Output of a DFT surrogate for materials that may not exist (not simulated directly)

[ML-r2SCAN+rVV10 with HSE06 band edges] rhombohedral Al4C3(0001)/hexagonal perovskite Ba5Nb4O15(0001) interface: band offset VBM(Al4C3) − VBM(Ba5Nb4O15) = 3.2 eV
[ML-r2SCAN+rVV10 with HSE06 band edges] tetragonal Bi2OS2(001)/SiO2(001) (I-42d) interface: band offset VBM(Bi2OS2) − VBM(SiO2) = 3.3 eV
[ML-r2SCAN+rVV10 with HSE06 band edges] trigonal BaMg2Sb2(0001)/pyrite-type PtAs2(100) interface: band offset VBM(BaMg2Sb2) − VBM(PtAs2) = -0.1 eV
[ML-r2SCAN+rVV10 with HSE06 band edges] orthorhombic Rb2S3(010)/orthorhombic RuGa2(001) interface: band offset VBM(Rb2S3) − VBM(RuGa2) = -1.8 eV
[ML-r2SCAN+rVV10 with HSE06 band edges] cubic KMgF3(100)/cubic ScNiSb(110) interface, fit 2: band offset VBM(KMgF3) − VBM(ScNiSb) = -6.8 eV
[ML-r2SCAN+rVV10 with HSE06 band edges] tetragonal SnO2(110)/cubic PbTiO3(110) interface, fit 2: band offset VBM(SnO2) − VBM(PbTiO3) = -1.3 eV
[ML-r2SCAN+rVV10 with HSE06 band edges] cubic SrO(100)/hexagonal MgTe(10-10) interface: band offset VBM(SrO) − VBM(MgTe) = -1.3 eV
[ML-r2SCAN+rVV10 with HSE06 band edges] cubic ZnS(110)/tetragonal AlInP2(100) [zincblende (110)] interface: band offset VBM(ZnS) − VBM(AlInP2) = -1.0 eV
[ML-r2SCAN+rVV10 with HSE06 band edges] hexagonal ZnS(10-10) [4H polytype]/β-SiB3(010) interface: band offset VBM(ZnS) − VBM(SiB3) = -0.7 eV
[ML-r2SCAN+rVV10 with HSE06 band edges] cubic BaS(100)/orthorhombic Ag3PSe4(010) interface: band offset VBM(BaS) − VBM(Ag3PSe4) = -0.3 eV
[ML-r2SCAN+rVV10 with HSE06 band edges] Fddd Ag2SeO4(001) on R-3m Sr3V2O8(0001): band offset VBM(Ag2SeO4) − VBM(Sr3V2O8) = 0.5 eV
[ML-r2SCAN+rVV10 with HSE06 band edges] tetragonal BiOI(001)/cubic CaO(100) interface: band offset VBM(BiOI) − VBM(CaO) = -1.4 eV